Estimated by a model fitted to DFT

Pm-3m MgPd(110) on I-4 Ni3P(100); ML-r²SCAN+rVV10; work per unit area to separate the interface into two free surfaces: 2.76 J m-2
hexagonal Tl(10-10)/cubic Ge(111) stack; ML-r²SCAN+rVV10 (remark: this method failed a lab check: work of separation); work per unit area to separate the interface into two free surfaces: 1.26 J m-2
tetragonal Pt2Si(101)/orthorhombic Nb2C(100) stack; ML-r²SCAN+rVV10; work per unit area to separate the interface into two free surfaces: 3.6 J m-2
CuAu(101) on LaInO3(001) (orthorhombic perovskite structure); ML-r²SCAN+rVV10 (remark: this method failed a lab check: a work of adhesion's change between two substrates); reversible work per unit area to separate the interface into two free surfaces: 1.12 J m-2
cubic Fe(100)/W(110) [Pm-3n] stack; ML-r²SCAN+rVV10; work per unit area to separate the interface into two free surfaces: 5.13 J m-2
cubic Ca(110)/cubic TiIr3(100) stack; ML-r²SCAN+rVV10; work per unit area to separate the interface into two free surfaces: 3.09 J m-2
orthorhombic HfSi(001)/tetragonal Mo2N(100) stack; ML-r²SCAN+rVV10; work per unit area to separate the interface into two free surfaces: 2.96 J m-2
hexagonal YbSi2(10-11)/orthorhombic Sn2S3(001) stack; ML-r²SCAN+rVV10 (remark: this method failed a lab check: work of separation); work per unit area to separate the interface into two free surfaces: 0.73 J m-2
orthorhombic MoGe2(101)/cubic BeS(110) stack; ML-r²SCAN+rVV10 (remark: this method failed a lab check: work of separation); work per unit area to separate the interface into two free surfaces: 0.75 J m-2
hexagonal Zr3Al3C5(0001)/trigonal CaCd2P2(0001) stack; ML-r²SCAN+rVV10 (remark: this method failed a lab check: work of separation); work per unit area to separate the interface into two free surfaces: 1.35 J m-2
orthorhombic HfSi2(001)/cubic RbI(100) stack; ML-r²SCAN+rVV10 (remark: this method failed a lab check: work of separation); work per unit area to separate the interface into two free surfaces: 0.37 J m-2
tetragonal Sn(110)/cubic Nb3Sn(110) stack; ML-r²SCAN+rVV10; work per unit area to separate the interface into two free surfaces: 3.47 J m-2
monoclinic Al2O3(100)/cubic ZrOS(100) stack; ML-r²SCAN+rVV10; work per unit area to separate the interface into two free surfaces: 1.32 J m-2
orthorhombic V3B4(110)/rhombohedral RbLaSe2(10-14) stack; ML-r²SCAN+rVV10 (remark: this method failed a lab check: work of separation); work per unit area to separate the interface into two free surfaces: 1.05 J m-2
trigonal TiTe2(0001)/tetragonal Ta3B2(100) stack; ML-r²SCAN+rVV10; work per unit area to separate the interface into two free surfaces: 1.68 J m-2
La(111)/BeAl2O4(101); ML-r²SCAN+rVV10 (remark: this method failed a lab check: a work of adhesion's change between two substrates); reversible work per unit area to separate the interface into two free surfaces: 1.76 J m-2
cubic PdCu3(110)/rhombohedral Bi2Se3(0001) stack; ML-r²SCAN+rVV10 (remark: this method failed a lab check: work of separation); work per unit area to separate the interface into two free surfaces: 1.26 J m-2
cubic BaF2(110)/orthorhombic InS(010) stack; ML-r²SCAN+rVV10; work per unit area to separate the interface into two free surfaces: 0.49 J m-2
rhombohedral NaLuS2(0001)/trigonal La2O3(01-11) stack; ML-r²SCAN+rVV10; work per unit area to separate the interface into two free surfaces: 0.58 J m-2
cubic TmTl(110)/cubic AlP(100) stack; ML-r²SCAN+rVV10 (remark: this method failed a lab check: work of separation); work per unit area to separate the interface into two free surfaces: 1.94 J m-2
tetragonal NbIr(100)/orthorhombic CaTiO3(001) stack; ML-r²SCAN+rVV10 (remark: this method failed a lab check: work of separation); work per unit area to separate the interface into two free surfaces: 2.68 J m-2
cubic Ni(111)/trigonal Ti6O(10-10) stack; ML-r²SCAN+rVV10; work per unit area to separate the interface into two free surfaces: 4.42 J m-2
hexagonal YSi2(11-20)/monoclinic TaSe3(10-1) stack; ML-r²SCAN+rVV10; work per unit area to separate the interface into two free surfaces: 0.52 J m-2
tetragonal MnAl(001)/cubic PbSe(110) stack; ML-r²SCAN+rVV10 (remark: this method failed a lab check: work of separation); work per unit area to separate the interface into two free surfaces: 1.46 J m-2